Machine-learning estimates, not calculations

formula, symmetry, system, method, result
monoclinic HfO2, "P21/c, monoclinic", complex of Nb substituting for Hf and a Li interstitial defect, surrogate HSE06, "E_bind (isolated defects minus complex) for n-type limit, EF = Ec 0.12 eV"
monoclinic ZrO2, "P21/c, monoclinic", complex of Be substituting for Zr and N substituting for O, ML-predicted HSE06, E_bind (isolated defects minus complex) for (Be_Zr-N_O)•• from Be_Zr′′ + N_O•••• 4.04 eV